Learned estimates of DFT results for real and hypothetical materials:

Crystal; Functional; Remark; Work of separation [J/m²]
BL WIn₂Se₄; ML-r2SCAN+rVV10; this method failed a lab check; 0.302
bilayer BaAl2Te4; ML-r2SCAN+rVV10; this method failed a lab check; 0.247
BL Sb₂Se₂S; ML-r2SCAN+rVV10; this method failed a lab check; 0.297
BL HfGeSe₄; ML-r2SCAN+rVV10; this method failed a lab check; 0.310
bilayer ZrGeTe4; ML-r2SCAN+rVV10; this method failed a lab check; 0.347
BL GeS; ML-r2SCAN+rVV10; this method failed a lab check; 0.461
bilayer CrS2F2; ML-r2SCAN+rVV10; this method failed a lab check; 0.279
BL SPSe; ML-r2SCAN+rVV10; this method failed a lab check; 0.243
BL CaAsSe₃; ML-r2SCAN+rVV10; this method failed a lab check; 0.248
bilayer AlTe3; ML-r2SCAN+rVV10; this method failed a lab check; 0.293
BL Sr₂CuO₂Cl₂; ML-r2SCAN+rVV10; this method failed a lab check; 0.332